Estimated by a model fitted to DFT

surrogate r2SCAN meta-GGA predicts that P migration by the interstitial mechanism in SiO2 in P3221 (α-quartz, charge +3) has a migration barrier of 1.31 eV.
estimated HSE06 hybrid DFT gives the Cuᵢ-Hᵢ complex in ferroelectric orthorhombic hafnium oxide a binding energy (positive if they attract) (Cu_i(-1) + H_i(-1) → Cu_i–H_i(-2)) of 0.39 eV.
ML-predicted HSE06 hybrid DFT predicts that the v_Si-Coᵢ complex in 3C-silicon carbide in F4̄3m has a binding energy (positive if they attract) (Fermi level at the valence band's top) of 2.09 eV.
ML-HSE06 hybrid DFT gives P on B's site next to Sn on B's site in h-BN in P63/mmc (remark: shallow levels aren't counted) a transition level above valence band (+3/+1) of 1.46 eV.
ML-estimated HSE06 hybrid DFT predicts that the Li_Ga-W_Ga complex in β-gallium oxide in C2/m has a binding energy (positive if they attract) (Li_Ga(-1) + W_Ga(+3) → Li_Ga–W_Ga(+2)) of 1.71 eV.
ML-predicted HSE06 hybrid DFT predicts that the Crᵢ-Nᵢ complex in gallium nitride has a binding energy (positive if they attract) (Fermi level at mid-gap) of 1.44 eV.
surrogate HSE06 hybrid DFT gives Fe on Zr's site next to a vacancy of Zr in HfZrO4 in Pc (an ordered alloy) a binding energy (positive if they attract) (Fe_Zr(-1) + v_Zr(-2) → Fe_Zr–v_Zr(-3)) of 0.1 eV.
estimated HSE06 hybrid DFT predicts that Nb on Cd's site next to Sb on Cd's site in zinc-blende CdTe in F-43m has a binding energy (positive if they attract) (Nb_Cd(+1) + Sb_Cd(+1) → Nb_Cd–Sb_Cd(+2)) of -0.15 eV.
ML-estimated HSE06 hybrid DFT predicts that the Cl_O-Ge_Al complex in corundum (alumina) has a binding energy (positive if they attract) (Cl_O(+1) + Ge_Al(-2) → Cl_O–Ge_Al(-1)) of 1.74 eV.
ML-predicted HSE06 hybrid DFT gives the Ca_Zr-Mn_Zr complex in monoclinic zirconia in P2₁/c (remark: shallow levels aren't counted) a transition level above valence band (+1/0) of 0.92 eV.
ML-HSE06 hybrid DFT gives the Ta_Al-Y_Al complex in aluminum nitride (remark: shallow levels aren't counted) a transition level above valence band (+1/0) of 4.25 eV.
ML-predicted HSE06 hybrid DFT predicts that the Ge_Si-Hf_Si complex in sinoite (disilicon dinitride oxide) has a binding energy (positive if they attract) (Ge_Si(-2) + Hf_Si(0) → Ge_Si–Hf_Si(-2)) of 0.7 eV.
estimated HSE06 hybrid DFT predicts that the I_N-Zr_Si complex in β-silicon nitride has a binding energy (positive if they attract) (I_N(+1) + Zr_Si(0) → I_N–Zr_Si(+1)) of 1.37 eV.
estimated r2SCAN meta-GGA predicts that Re migration by the vacancy mechanism in BAs in F-43m (zinc-blende, on B's site, paired with a vacancy of B, charge 0) has a migration barrier of 3.67 eV.
surrogate HSE06 hybrid DFT gives the Hf_Mo-Mg_Mo complex in molybdenite (molybdenum disulfide) in P6₃/mmc a binding energy (positive if they attract) (between neutral defects) of 0.79 eV.
estimated HSE06 hybrid DFT gives the Crᵢ-Crᵢ complex in magnesium oxide a binding energy (positive if they attract) (Cr_i(+1) + Cr_i(+2) → Cr_i–Cr_i(+3)) of -0.17 eV.